Estimated by a model fitted to DFT

fcc Cu(111) grown on cubic TiC(100) was studied in ML-estimated r²SCAN+rVV10, where its ideal work of separation (W_sep) equals 2.51 J m-2.
F-43m GaSb(100) on Pa-3 ZnSe2(100) was studied in ML-estimated r²SCAN+rVV10, where its ideal work of separation (W_sep) equals 1.18 J m-2.
Fm-3m LuS(100) on Fd-3m YRh2(100) was studied in ML-estimated r²SCAN+rVV10, where its ideal work of separation (W_sep) equals 2.55 J m-2.
Within ML-estimated r²SCAN+rVV10, cubic AgCl(100) grown on monoclinic As2Te3(100) is found to have an ideal work of separation (W_sep) of 0.38 J m-2.